According to ML-r²SCAN, Sc$_{6}$GaSb$_{2}$ (P-62m, no. 189) has an elastic constant (C13) of 49 GPa.
According to ML-r2SCAN+rVV10, CH3NaO4S (P21/c) has an elastic constant (C13) of 16 GPa.
According to ML-r2SCAN+rVV10, Na$_{3}$InNi$_{6}$Sb$_{6}$Se$_{19}$ (P4/mmm, no. 123) has an elastic constant (C13) of 29 GPa.
At the ML-r²SCAN level, GdNi2Si2 (I4/mmm) shows an elastic constant (C13) of 107 GPa.
According to ML-r2SCAN+rVV10, Hg$_{2}$AsF$_{6}$ (C2/m, no. 12) has an elastic constant (C13) of 20 GPa.
According to ML-r²SCAN, YSc$_{2}$Au$_{4}$Si$_{4}$ (Immm, no. 71) has an elastic constant (C13) of 80 GPa.
According to ML-r²SCAN, Sr$_{4}$AgAuC$_{2}$ (Amm2, no. 38) has an elastic constant (C13) of 23 GPa.
According to ML-r2SCAN+U, Rb$_{4}$KLiSc$_{2}$F$_{12}$ (R-3m, no. 166) has an elastic constant (C13) of 23 GPa.
At the ML-r²SCAN level, Hf$_{6}$PtIn$_{2}$ (P-62m, no. 189) shows an elastic constant (C13) of 90 GPa.
According to ML-r2SCAN+U, Co$_{5}$Fe$_{3}$(PO$_{4}$)$_{6}$ (P-1, no. 2) has an elastic constant (C13) of 91 GPa.
According to ML-r²SCAN, RbHf$_{2}$Zr$_{4}$GaS$_{12}$ (P6$_{3}$/mmc, no. 194) has an elastic constant (C13) of 6 GPa.
At the ML-r2SCAN+rVV10 level, CrNbSe$_{4}$ (R-3m, no. 166) shows an elastic constant (C13) of 16 GPa.
According to ML-r²SCAN, La$_{6}$FeNiIr$_{2}$ (R-3, no. 148) has an elastic constant (C13) of 33 GPa.
At the ML-r2SCAN+rVV10 level, Ge3O2 (I41md) shows an elastic constant (C13) of 31 GPa.
At the ML-r²SCAN level, TiPdRu$_{2}$O$_{8}$ (P2$_{1}$/c, no. 14) shows an elastic constant (C13) of 182 GPa.
According to ML-r²SCAN, Pd$_{3}$Zn (P-6m2, no. 187) has an elastic constant (C13) of 116 GPa.
At the ML-r2SCAN+rVV10 level, Hf20H12Sr3N2O12 (P-1) shows an elastic constant (C13) of 87 GPa.
At the ML-r²SCAN level, La$_{2}$CoPtC (P4/mmm, no. 123) shows an elastic constant (C13) of 48 GPa.
According to ML-r²SCAN, Fe$_{2}$Co$_{2}$CaIrGe$_{2}$ (P4/mmm, no. 123) has an elastic constant (C13) of 77 GPa.
According to ML-r2SCAN+U, SrV$_{15}$FeB$_{2}$O$_{24}$ (Cm, no. 8) has an elastic constant (C13) of 123 GPa.
According to ML-r²SCAN, Pd$_{2}$PAl (P4/mmm, no. 123) has an elastic constant (C13) of 123 GPa.
According to ML-r²SCAN, Y2Ir2Sn (Immm) has an elastic constant (C13) of 94 GPa.
According to ML-r2SCAN+rVV10, Cu$_{2}$CdSnTe$_{2}$S$_{2}$ (Fmm2, no. 42) has an elastic constant (C13) of 52 GPa.
At the ML-r²SCAN level, Y$_{2}$PtZn$_{7}$ (P-4m2, no. 115) shows an elastic constant (C13) of 90 GPa.